Formula  Method  Remark  ΔE_f [eV per atom]
a-C53N28Bi19 (ρ = 2.565 g/cm³)  ML-r2SCAN+rVV10  a learned potential made the glass  0.12
amorphous Y54Hf27Si19 oxide  ML-r2SCAN+rVV10  a learned potential made the glass  -3.67
a-Hf0.68Zr0.21Zn0.11O1.33N0.37  ML-r2SCAN+rVV10  a learned potential made the glass  -3.10
a-Zr42Cu34Au13Si11  ML-r2SCAN  a learned potential made the glass  -0.30
amorphous Zr84Se10Ta6 oxide  ML-r2SCAN+rVV10  a learned potential made the glass  -3.42
a-Ta2O5–HfO2–Ga2O3 (38.6 mol% Ta2O5, 42.5 mol% HfO2, 18.9 mol% Ga2O3)  ML-r2SCAN+rVV10  a learned potential made the glass  -3.01
a-Te56As29Sn15  ML-r2SCAN+rVV10  a learned potential made the glass  0.04
amorphous Te61Nb33Si6 oxide  ML-r2SCAN+rVV10  a learned potential made the glass  -1.83
a-Te66Sb23Ge11  ML-r2SCAN+rVV10  a learned potential made the glass  0.03
a-N52In48 (ρ = 2.512 g/cm³)  ML-r2SCAN+rVV10  a learned potential made the glass  -0.21
a-Bi69As17Ge10Ag4  ML-r2SCAN+rVV10  a learned potential made the glass  0.08
a-Ti52Zr28Co20  ML-r2SCAN  a learned potential made the glass  -0.01
a-Hf0.96Sr0.04O1.5N0.31  ML-r2SCAN+rVV10  a learned potential made the glass  -3.36
amorphous Si20Nb15Se53Te12  ML-r2SCAN+rVV10  a learned potential made the glass  -0.46
a-Se44Te29Sb27  ML-r2SCAN+rVV10  a learned potential made the glass  -0.06
a-Al0.68Sc0.17Si0.1Hf0.05O0.94N0.42  ML-r2SCAN+rVV10  a learned potential made the glass  -2.68
a-As65Te25P10  ML-r2SCAN+rVV10  a learned potential made the glass  0.15
a-Fe48B31Zr13Ta8  ML-r2SCAN  a learned potential made the glass  -0.11
a-As47Te40Ge13  ML-r2SCAN+rVV10  a learned potential made the glass  0.10
amorphous Al77B23 oxynitride with 18% N  ML-r2SCAN+rVV10  a learned potential made the glass  -2.69
a-Co54Fe37P9  ML-r2SCAN  a learned potential made the glass  -0.02
a-Ta2O5-Y2O3-TiO2 (molar ratio 77.4:11.3:11.3)  ML-r2SCAN+rVV10  a learned potential made the glass  -3.14
a-Te64Ga16Se12La8  ML-r2SCAN+rVV10  a learned potential made the glass  -0.30
a-SiO2–Ta2O5–ZrO2–TiO2 (56 mol% SiO2, 19 mol% Ta2O5, 15.5 mol% ZrO2, 9.5 mol% TiO2)  ML-r2SCAN+rVV10  a learned potential made the glass  -3.07